Estimated by a model fitted to DFT

surrogate HSE06 run on cubic BAs, Ga-for-B substitution next to a S-for-As substitution (remark: shallow levels aren't counted) finished: (+1/−1) thermodynamic transition level above the valence band edge = 1.67 eV